These calculated values have been blurred a little, so none is exact

approximate r2SCAN meta-GGA predicts that N-vacancy-assisted migration of N-site O in zinc-blende BN [F-43m] (q = +2) (remark: The guest and the vacancy have formal charges of one sign, so they may repel, and be kept together only by the definition) has a migration barrier (in all three dimensions) of 6.72 eV.
approximate r2SCAN meta-GGA predicts that K migration by the interstitial mechanism in ZnTe [F-43m] (zinc-blende, charge +1) (remark: The lowest form's or the saddle's largest moves, in the smaller cell and then in HSE06, add up to over 0.8 Å, so HSE06's value is less sure) has a migration barrier (in all three dimensions) of 1.46 eV.
approximate HSE06 hybrid DFT predicts that interstitial F ($\mathrm{F_{i}}$) diffusion in GaP (q = -1) has a migration barrier (in all three dimensions) of 1.23 eV.
approximate r2SCAN meta-GGA gives Fe migration by the interstitial mechanism in ZnO [P63mc] (wurtzite, charge +2, unpaired electrons: 4) a migration barrier (within the (0 0 1) plane) of 0.69 eV.
approximate r2SCAN meta-GGA predicts that F migration by the interstitial mechanism in MgO [Fm-3m] (rock-salt, charge +1) (remark: At the highest saddle the closed shell isn't the lowest electronic state) has a migration barrier (in all three dimensions) of 2.75 eV.
approximate r2SCAN meta-GGA gives Ga migration by the interstitial mechanism in WSe2 [P63/mmc] (bulk 2H, charge +1) (remark: r2SCAN's barrier changed by -0.13 eV from the smaller supercell to the larger, so it may not be converged in the cell's size) a migration barrier (within the (0 0 1) plane) of 1.84 eV.
approximate r2SCAN meta-GGA predicts that Ge migration by the interstitial mechanism in SrTiO3 [I4/mcm] (tetragonal, charge +4) has a migration barrier (in all three dimensions) of 0.98 eV.
approximate r2SCAN meta-GGA predicts that interstitial Sn ($\mathrm{Sn_{i}}$) diffusion in Ge (q = +2) has a migration barrier (in all three dimensions) of 1 eV.
approximate r2SCAN meta-GGA gives Ta migration by the vacancy mechanism in CoSi2 [Fm-3m] (fluorite-type, on Co's site, paired with a vacancy of Co) a migration barrier (in all three dimensions) of 2.91 eV.
approximate HSE06 hybrid DFT predicts that interstitial Pt ($\mathrm{Pt_{i}}$) diffusion in 3C-SiC [F-43m] (q = 0) has a migration barrier (in all three dimensions) of 2.72 eV.
approximate r2SCAN meta-GGA predicts that Ti migration by the interstitial mechanism in Cu2O [Pn-3m] (cuprite, charge +2) (remark: At the lowest form or the saddle a carrier is only weakly bound, and spreads over much of the supercell; The lowest form's or the saddle's largest moves, in the smaller cell and then in HSE06, add up to over 0.8 Å, so HSE06's value is less sure; At the highest saddle the closed shell isn't the lowest electronic state) has a migration barrier (in all three dimensions) of 1.23 eV.
approximate r2SCAN meta-GGA gives Ti-vacancy-assisted migration of Ti-site Au in TiN a migration barrier (in all three dimensions) of 3.75 eV.
approximate HSE06 hybrid DFT predicts that interstitial Au ($\mathrm{Au_{i}}$) diffusion in polar orthorhombic HfO$_2$ [Pca2$_1$] (q = -1) (remark: In r2SCAN a form with the displaced host atom further from the guest, or the host further rearranged, lies up to 0.1 eV below the lowest compact form) has a migration barrier (along [0 0 1]) of 1.41 eV.
approximate r2SCAN meta-GGA predicts that As-vacancy-assisted migration of As-site Te in AlAs (q = +2) (remark: The guest and the vacancy have formal charges of one sign, so they may repel, and be kept together only by the definition) has a migration barrier (in all three dimensions) of 2.7 eV.
approximate r2SCAN meta-GGA gives interstitial Pt ($\mathrm{Pt_{i}}$) diffusion in rutile TiO$_2$ [P4$_2$/mnm] (q = +2) a migration barrier (along [0 0 1]) of 0.84 eV.
approximate r2SCAN meta-GGA gives interstitial P ($\mathrm{P_{i}}$) diffusion in AlN (q = -1) a migration barrier (in all three dimensions) of 1.56 eV.